Machine-learning estimates for real and hypothetical materials (not first-principles results):

According to ML-r2SCAN with HSE06's shift, melt-quenched amorphous B0.87Na0.13O0.714N0.437 (remark: a learned potential made the glass; this method failed a lab check) has an estimated Tauc gap of 5.4 eV.

According to ML-r2SCAN with HSE06's shift, melt-quenched amorphous Si0.84B0.16O0.289N1.087 (remark: a learned potential made the glass; this method failed a lab check) has an estimated Tauc gap of 4.6 eV.

At the ML-r2SCAN with HSE06's shift level, melt-quenched amorphous 57.1HfO2-24.3Ta2O5-18.6Nb2O5 (mol%) (remark: a learned potential made the glass; this method failed a lab check) shows an estimated Tauc gap of 4.4 eV.

According to ML-r2SCAN with HSE06's shift, melt-quenched amorphous Si16Sn5Te79 (remark: a learned potential made the glass; this method failed a lab check) has an estimated Tauc gap of 0.7 eV.

At the ML-r2SCAN with HSE06's shift level, melt-quenched amorphous 76Ta2O5-19Y2O3-5Bi2O3 (mol%) (remark: a learned potential made the glass; this method failed a lab check) shows an estimated Tauc gap of 4.7 eV.

According to ML-r2SCAN with HSE06's shift, melt-quenched amorphous W32Sb12Se56 (remark: a learned potential made the glass; this method failed a lab check) has an estimated Tauc gap of 1.8 eV.

According to ML-r2SCAN with HSE06's shift, melt-quenched amorphous 43.9Ta2O5-41.7HfO2-8.6ZrO2-5.8MgO (mol%) (remark: a learned potential made the glass; this method failed a lab check) has an estimated Tauc gap of 4.8 eV.

According to ML-r2SCAN with HSE06's shift, amorphous Zn54Si23Mo23 oxide (remark: a learned potential made the glass; this method failed a lab check) has an estimated Tauc gap of 4.0 eV.